Neural-network predictions (not first-principles results):

Si0.55B0.35Li0.1O1.675 glass by ML-r2SCAN+rVV10 (remark: a learned potential made the glass) -> density 2.1 g/cm³
amorphous As75Zn25 oxide by ML-r2SCAN+rVV10 (remark: a learned potential made the glass) -> density 4.4 g/cm³